Approximate values: calculated results with some random noise added.

If approximate r2SCAN is used for Ti on Hf's site in HfZrO4 (Pc, an ordered alloy), the resulting (0/-) acceptor level above the valence band is 3.01 eV.
For the (+/0) donor level above the valence band of a defect pair of substitutional As and substitutional As in alpha-Ge, approximate r2SCAN yields about 0.17 eV.
Based on approximate PBE0, the (3+/2+) triple donor level above the valence band for Hf on La's site next to a vacancy of O in hexagonal La2O3 (P-3m1) is estimated at 4.97 eV.
The entry for a defect pair of a F-for-O substitution and a Hf vacancy in monoclinic HfO₂ (remark: the host may rearrange around F_O–v_Hf(+1); the host may rearrange around F_O–v_Hf(0)) records the approximate r2SCAN (+/0) donor level above the valence band as about 0.3 eV.
Within the approximate HSE06 approximation, the (0/-) acceptor level above the valence band for a Sc-for-Zr substitution in monoclinic ZrO₂ takes the value 1.05 eV.
In approximate HSE06, the (0/-) acceptor level above the valence band associated with Mg on Al's site next to Zr on Al's site in wurtzite AlN (P63mc) is 5.0 eV.
Result for a defect pair of a Be-for-Si substitution and a Ge-for-Si substitution in 4H-SiC (remark: Be_Si–Ge_Si(+1) may not be converged; at or just beyond a band edge in HSE06), approximate r2SCAN level, (+/0) donor level above the valence band: 0.36 eV.
For a defect pair of substitutional Pt and substitutional Zn in diamond cubic Si, the approximate HSE06 (0/-) acceptor level above the valence band is 0.45 eV.
What does approximate HSE06 give for the (6+/4+) transition level above the valence band of a defect pair of a S-for-O substitution and a Ti-for-Hf substitution in monoclinic HfO₂ (remark: S_O–Ti_Hf(+6) may not be converged; the host may rearrange around S_O–Ti_Hf(+6))? 0.78 eV.
For a defect pair of a Ge-for-Al substitution and a Mg-for-Al substitution in α-Al₂O₃ (remark: some electrons of Ge_Al–Mg_Al(-3) may be the host's own; some electrons of Ge_Al–Mg_Al(-4) may be the host's own), the (3-/4-) transition level above the valence band at the approximate PBE0 level of theory is 8.57 eV.
For reference, the approximate r2SCAN (-/2-) double acceptor level above the valence band for a defect pair of a F-for-O substitution and a Si vacancy in low quartz (SiO₂) is about 3.40 eV.
Checked the approximate HSE06 (+/0) donor level above the valence band for a defect pair of a Si-for-Hf substitution and a Ti-for-Hf substitution in baddeleyite-type HfO₂ and got about 1.1 eV.
The approximate HSE06 data give the (3-/4-) transition level above the valence band for a nitrogen–silicon divacancy in β-Si₃N₄ (P6₃/m) (remark: v_N–v_Si(-4) may not be converged; at or just beyond a band edge in HSE06) as about 6.8 eV.
The value we adopt for the approximate HSE06 (7+/6+) transition level above the valence band of a defect pair of a C-for-O substitution and a Ga self-interstitial in beta-Ga₂O₃ (C2/m) (remark: C_O–Ga_i(+7) may not be converged; C_O–Ga_i(+6) may not be converged) is 1.78 eV.
Property: (4+/2+) transition level above the valence band; system: a defect pair of an Al-for-Ga substitution and a C-for-O substitution in monoclinic Ga₂O₃ (remark: Al_Ga–C_O(+4) has rearranged away from the named sites; Al_Ga–C_O(+2) has rearranged away from the named sites; the host may rearrange around Al_Ga–C_O(+2)); approximate PBE0 value: 2.57 eV.
For reference, the approximate PBE0 (0/2-) transition level above the valence band for a defect pair of a Si-for-Al substitution and a Si-for-Al substitution in theta-Al₂O₃ is 6.63 eV.
